| Formula | Space group | Case | Theory | Result |
|---|---|---|---|---|
| GdBiTe3 | R3m | (02-21) surface, from the bulk band edges | ML-r2SCAN+rVV10 | ionization energy 5.18 eV |
| PtTe–monolayer BiOBr interface | - | - | ML-r2SCAN+rVV10 | Wad (unrelaxed) 0.24 J m⁻² |